Predictions of a model fitted to DFT for possibly hypothetical materials (not first-principles results)

Q: What does an ML model of a learned potential give for Mg<sub>0.54</sub>Si<sub>0.46</sub>O<sub>1.46</sub> glass?
A: The ρ is 2.7 g/cc.

Task: estimate the ML model of a learned potential result for Ge<sub>3</sub>Se<sub>79</sub>Si<sub>18</sub> glass.
Answer: ρ 3.5 g/cc

Task: estimate the ML model of a learned potential result for amorphous As93Mg7 oxide.
Answer: ρ 3.5 g/cc

Q: What does an ML model of a learned potential give for Ga<sub>7</sub>Ge<sub>19</sub>S<sub>39</sub>Te<sub>35</sub> glass?
A: The ρ is 4.1 g/cc.

Q: What does an ML model of a learned potential give for glassy (SiO2)0.888(MgO)0.092(La2O3)0.02?
A: The ρ is 2.4 g/cc.

Task: estimate the ML model of a learned potential result for amorphous As30Ge8Se51S11.
Answer: ρ 3.9 g/cc

Q: What does an ML model of a learned potential give for amorphous silicon titanium aluminum oxide (Ti/(Si+Ti+Al) = 0.08, Al/(Si+Ti+Al) = 0.02)?
A: The ρ is 2.2 g/cc.

Q: What does an ML model of a learned potential give for amorphous Sb71Mg29 oxynitride with 40% N?
A: The ρ is 4.8 g/cc.

Q: What does an ML model of a learned potential give for SiMgO<sub>x</sub>N<sub>y</sub> glass (Si:Mg = 94:6, O:N = 79:21)?
A: The ρ is 2.5 g/cc.

Task: estimate the ML model of a learned potential result for amorphous Si65Ti35 oxide.
Answer: ρ 2.6 g/cc

Task: estimate the ML model of a learned potential result for amorphous Si48Al39Sr9Y4 oxide.
Answer: ρ 2.8 g/cc

Q: What does an ML model of a learned potential give for Al<sub>0.37</sub>Si<sub>0.32</sub>Mg<sub>0.25</sub>Sc<sub>0.06</sub>O<sub>1.535</sub> glass?
A: The ρ is 2.7 g/cc.